Machine-learning estimates, not calculations

ML-estimated HSE gives a W–Li defect pair (W_{Ga}–Liᵢ) in gallium mononitride (GaN) a pairing energy for Fermi level in the middle of the gap (energy cost of separating the pair) of -0.59 eV. surrogate HSE gives a Fe–P defect pair (FeHf–PO) in hafnium dioxide (HfO₂) (space group Pca2₁, orthorhombic) a pairing energy for Fe_{Hf}′ + P_{O}• -> (Fe_{Hf}–P_{O})× (energy cost of separating the pair) of 1.38 eV. surrogate HSE predicts that a Be–Te defect pair (BeSi–TeC) in 4H-carborundum (remark: shallow levels aren't counted) has a donor ionization energy (0/+) of 2.91 eV.